{"formula": "(11-23)-oriented Al6CoGa2NbTi2 surface", "sg": "R-3m", "xc": "ML-r²SCAN", "isotropic surface stress f (tensile positive) [N/m]": 2.21}
{"formula": "InBP2", "sg": "R3m", "case": "(01-18) surface", "xc": "ML-r²SCAN", "isotropic surface stress f (tensile positive) [N/m]": 0.63}
{"formula": "(10-10)-oriented MnTlY surface", "sg": "P63/mmc", "xc": "ML-r²SCAN", "isotropic surface stress f (tensile positive) [N/m]": 1.11}
{"formula": "BaScSbSe3", "sg": "Pnma", "case": "(101) surface", "xc": "ML-r2SCAN+rVV10", "isotropic surface stress f (tensile positive) [N/m]": 0.48}
{"formula": "(10-11)-oriented GeMn3Sn2 surface", "sg": "P6/mmm", "xc": "ML-r²SCAN", "isotropic surface stress f (tensile positive) [N/m]": 0.20}
{"formula": "(10-11)-oriented AgPSr surface", "sg": "P63/mmc", "xc": "ML-r2SCAN+rVV10", "isotropic surface stress f (tensile positive) [N/m]": 0.08}
{"formula": "Hf3ZrO", "sg": "Cm", "case": "(11-1) surface", "xc": "ML-r²SCAN", "isotropic surface stress f (tensile positive) [N/m]": 1.82}
{"formula": "(1-20)-oriented NbO6RuSi surface", "sg": "P-1", "xc": "ML-r²SCAN", "isotropic surface stress f (tensile positive) [N/m]": 1.09}
{"formula": "Ni5Pt", "sg": "C2/m", "case": "(100) surface", "xc": "ML-r²SCAN", "isotropic surface stress f (tensile positive) [N/m]": 1.84}
{"formula": "(11-20)-oriented C2GeMn4Ni4P3 surface", "sg": "R-3", "xc": "ML-r²SCAN", "isotropic surface stress f (tensile positive) [N/m]": 1.23}
{"formula": "(100)-oriented L21 AlCo2Fe surface", "xc": "ML-r²SCAN", "isotropic surface stress f (tensile positive) [N/m]": 2.52}
{"formula": "Rh3Te4", "sg": "C2/m", "case": "(31-1) surface", "xc": "ML-r²SCAN", "isotropic surface stress f (tensile positive) [N/m]": 1.36}
{"formula": "(110)-oriented Ag2In4TaY3 surface", "sg": "Pnnm", "xc": "ML-r²SCAN", "isotropic surface stress f (tensile positive) [N/m]": 1.12}
{"formula": "YNiSi", "sg": "Pnma", "case": "(001) surface", "xc": "ML-r²SCAN", "isotropic surface stress f (tensile positive) [N/m]": 2.03}
{"formula": "lutetium orthoniobate (LuNbO4)", "sg": "Cmc21", "case": "(530) facet", "xc": "ML-r²SCAN", "isotropic surface stress f (tensile positive) [N/m]": 1.06}
{"formula": "(10-1)-oriented ClCsO7W2 surface", "sg": "P21/c", "xc": "ML-r2SCAN+U", "isotropic surface stress f (tensile positive) [N/m]": 0.10}
{"formula": "(10-11)-oriented Nb10Rh7 surface", "sg": "P-31m", "xc": "ML-r²SCAN", "isotropic surface stress f (tensile positive) [N/m]": 2.26}
{"formula": "(130)-oriented GeS5Sr4 surface", "sg": "I4", "xc": "ML-r2SCAN+rVV10", "isotropic surface stress f (tensile positive) [N/m]": 0.51}
{"formula": "(111)-oriented AlTh2 surface", "sg": "I4/mcm", "xc": "ML-r²SCAN", "isotropic surface stress f (tensile positive) [N/m]": 1.34}
{"formula": "(110)-oriented CuMn4O8 surface", "sg": "I4/m", "xc": "ML-r²SCAN", "isotropic surface stress f (tensile positive) [N/m]": 0.99}
{"formula": "dimagnesium silicide (Mg2Si)", "sg": "Pnma", "case": "(101) facet", "xc": "ML-r²SCAN", "isotropic surface stress f (tensile positive) [N/m]": 0.21}
{"formula": "(10-14)-oriented Al3RhS6 surface", "sg": "R-3", "xc": "ML-r²SCAN", "isotropic surface stress f (tensile positive) [N/m]": 0.98}
{"formula": "Ni2Mg", "sg": "Pnma", "case": "(210) surface", "xc": "ML-r²SCAN", "isotropic surface stress f (tensile positive) [N/m]": 1.69}
{"formula": "(11-20)-oriented InNa2Pt2 surface", "sg": "P-3m1", "xc": "ML-r²SCAN", "isotropic surface stress f (tensile positive) [N/m]": 0.63}
{"formula": "(021)-oriented Al4AuGe2Y surface", "sg": "Cmcm", "xc": "ML-r²SCAN", "isotropic surface stress f (tensile positive) [N/m]": 1.13}
{"formula": "(10-1)-oriented CrO6PoSr2 surface", "sg": "P21/c", "xc": "ML-r²SCAN", "isotropic surface stress f (tensile positive) [N/m]": 0.82}
{"formula": "(11-20)-oriented CuIr4Y3 surface", "sg": "R-3m", "xc": "ML-r²SCAN", "isotropic surface stress f (tensile positive) [N/m]": 2.54}
{"formula": "Mg5Sn3N", "sg": "P63/mcm", "case": "(0001) surface", "xc": "ML-r²SCAN", "isotropic surface stress f (tensile positive) [N/m]": 0.33}
{"formula": "Sr2TaO3N", "sg": "Cmcm", "case": "(011) surface", "xc": "ML-r²SCAN", "isotropic surface stress f (tensile positive) [N/m]": 0.34}
{"formula": "(112)-oriented LaO4Pa surface", "sg": "I41/a", "xc": "ML-r²SCAN", "isotropic surface stress f (tensile positive) [N/m]": 1.53}
{"formula": "(100)-oriented Cu2GeSe2Te2Zn surface", "sg": "Fmm2", "xc": "ML-r²SCAN", "isotropic surface stress f (tensile positive) [N/m]": 0.39}
{"formula": "(101)-oriented Fe4MnN2Si surface", "sg": "I4/mcm", "xc": "ML-r²SCAN", "isotropic surface stress f (tensile positive) [N/m]": 0.69}